formula & space group & case & functional & remark & result \\
\hline
GeTi$_{2}$O$_{6}$ & P$\bar{3}$1m & temperature: 300 & ML-DFT (r2SCAN) & - & isotropic average of the lattice thermal conductivity tensor at 300 K without isotopic disorder (phonon Boltzmann equation, r2SCAN meta-GGA) 7.9 W m-1 K-1 \\
BaGeTeO$_{6}$ & P312 & antisite Ge on the Te sublattice (Ge$_{Te}$), growth conditions giving the lowest defect formation energy & ML-r²SCAN with HSE06 band edges & further charges may be stable & defect formation energy at mid-gap 2.82 eV \\
Ti$_{2}$AlN/CdZnTe$_{2}$(001) Schottky junction & - & - & ML-DFT (r2SCAN) & - & interfacial energy γ -0.42 J/m2 \\
Cd(10$\bar{1}$0)/ML InSe & - & - & ML-r²SCAN+rVV10 & - & unrelaxed W$_{sep}$ 0.34 J/m2 \\
strontium calcium lanthanum telluride (SrCaLa$_{2}$Te$_{4}$) & P2/m & - & ML-r²SCAN+rVV10 & - & Drude plasma frequency 3.43 eV \\
tin gallium oxide (Sn$_{3}$Ga$_{2}$O$_{6}$) & I4/mmm & - & ML-DFT (r2SCAN) & - & static dielectric constant ε$_{0}$ 33.6 \\
Mn2InMo3Se8 & P2/m & - & ML-DFT (r2SCAN) & - & ion-clamped dielectric constant 12.3 \\
CdIn$_{4}$As$_{4}$S & R3m & Mn replacing Cd (Mn$_{Cd}$) & ML-r²SCAN+rVV10 with HSE06 band edges & further charges may be stable & (+1/0) thermodynamic transition level above the valence band edge 0.01 eV \\
La$_{0.5}$Bi$_{0.5}$ScO$_{3}$/Ba$_{0.5}$Pb$_{0.5}$Sn$_{0.25}$Ti$_{0.75}$O$_{3}$ heterojunction grown on NaTaO$_{3}$(001) & - & - & an ML model of a dielectric-dependent hybrid + SOC & this method failed a lab check & conduction band lineup (Ba$_{0.5}$Pb$_{0.5}$Sn$_{0.25}$Ti$_{0.75}$O$_{3}$ measured from La$_{0.5}$Bi$_{0.5}$ScO$_{3}$) -1.33 eV \\
Ta$_{3}$Ti$_{3}$P$_{2}$Se$_{2}$ & Cm & - & ML-r²SCAN+rVV10 & without LO-TO splitting & ω$_{max}$(Γ) 407 cm⁻¹ \\
Im-3m Na(110) on Fm-3m MgO(100) & - & - & ML-r²SCAN+rVV10 with HSE06 band edges & this method failed a lab check & Schottky barrier to the conduction band 2.43 eV \\
cubic NiSi$_{2}$(110)/cubic ZnTe(100) Schottky contact & - & - & ML-r²SCAN+rVV10 with HSE06 band edges & this method failed a lab check & Schottky barrier to the conduction band 1.48 eV \\